Machine-learning estimates, not calculations

Task: estimate the ML-predicted HSE06 result for Ti on Si's site next to interstitial Cr in 4H-SiC (P63mc).
Answer: binding energy (positive if they attract) (Fermi level at the valence band's top) 0.65 eV

Task: estimate the ML-estimated HSE06 result for a nearest-neighbor Na<sub>La</sub>–Co<sub>i</sub> pair in rhombohedral perovskite lanthanum aluminate.
Answer: binding energy (positive if they attract) (between neutral defects) 7.5 eV

Task: estimate the surrogate HSE06 result for a nearest-neighbor N<sub>O</sub>–Se<sub>O</sub> pair in α-quartz silica (P3<sub>2</sub>21).
Answer: binding energy (positive if they attract) (between neutral defects) 0.36 eV

Task: estimate the ML-estimated HSE06 result for a nearest-neighbor I<sub>As</sub>–W<sub>B</sub> pair in cubic boron arsenide.
Answer: binding energy (positive if they attract) (I_As(+2) + W_B(+1) → I_As–W_B(+3)) -0.59 eV

Task: estimate the ML-HSE06 result for Si on Ga's site next to Ti on Ga's site in wurtzite GaN (P63mc).
Answer: binding energy (positive if they attract) (Si_Ga(+1) + Ti_Ga(0) → Si_Ga–Ti_Ga(+1)) 0.08 eV

Task: estimate the ML-predicted HSE06 result for a nearest-neighbor Fe<sub>Hf</sub>–P<sub>O</sub> pair in monoclinic hafnium oxide.
Answer: binding energy (positive if they attract) (Fe_Hf(-1) + P_O(+4) → Fe_Hf–P_O(+3)) 3.23 eV

Q: What does estimated HSE06 give for a nearest-neighbor Re<sub>Cd</sub>–Zr<sub>Cd</sub> pair in CdTe (cadmium telluride)?
A: The binding energy (positive if they attract) (Re_Cd(0) + Zr_Cd(+2) + e⁻ → Re_Cd–Zr_Cd(+1)) is 0.27 eV.

Task: estimate the ML-estimated HSE06 result for a nearest-neighbor Li<sub>Al</sub>–Ni<sub>i</sub> pair in corundum (alumina).
Answer: binding energy (positive if they attract) (Li_Al(-2) + Ni_i(+1) → Li_Al–Ni_i(-1)) 1.53 eV

Task: estimate the surrogate HSE06 result for a nearest-neighbor S<sub>O</sub>–Sc<sub>Hf</sub> pair in HfZrO<sub>4</sub> (HZO) (Pc) (an ordered alloy).
Answer: binding energy (positive if they attract) (S_O(+6) + Sc_Hf(-1) → S_O–Sc_Hf(+5)) 1.8 eV

Q: What does estimated HSE06 give for a nearest-neighbor F<sub>O</sub>–Mo<sub>Ga</sub> pair in β-gallium oxide (C2/m)?
A: The binding energy (positive if they attract) (F_O(+1) + Mo_Ga(+1) → F_O–Mo_Ga(+2)) is -0.49 eV.

Task: estimate the ML-estimated HSE06 result for a nearest-neighbor Se<sub>O</sub>–V<sub>O</sub> pair in monoclinic zirconia (P2<sub>1</sub>/c).
Answer: binding energy (positive if they attract) (Se_O(0) + v_O(+1) → Se_O–v_O(+1)) 0.71 eV

Task: estimate the estimated HSE06 result for a nearest-neighbor Se<sub>O</sub>–Na<sub>i</sub> pair in cubic scandium oxide (Ia-3).
Answer: binding energy (positive if they attract) (Se_O(0) + Na_i(-1) → Se_O–Na_i(-1)) 0.49 eV